Estimates, from a fitted model

Columns: ML-estimated fundamental band gap [eV]; ML-estimated hardness [HV]; ML-estimated volume per atom [Å³]
Sr2ZnSe3: 2.8 195 27.0
Na10Te2Pt2W4O27: 2.4 407 12.47
Li2SrSiS4: 4.3 299 20.3
BaZr0.8Sn0.2O3: 4.7 975 14.58
BaSrTa2Bi2Se10: 1.0 166 27.8
Ca2V2MgO8: 3.3 624 12.50
BiSb0.9As0.1Se3: 0.9 84 27.4
HfPdS4: 1.2 311 20.1
ZnSe0.01S0.99: 3.6 196 19.84
Tl3SbSe3: 1.3 59 29.5
hexagonal CrGe1.92Si0.08 (#181): 0.34 552 14.36
Ga3.8SiIn0.2Se7: 2.5 383 24.8
cubic CsZr1.73W0.27O6 (#227): 3.8 716 15.87
Y3CrO7: 1.6 1069 12.71
CaHoO3: 5.0 635 14.07
CdAg2SnSO3: 1.7 239 17.02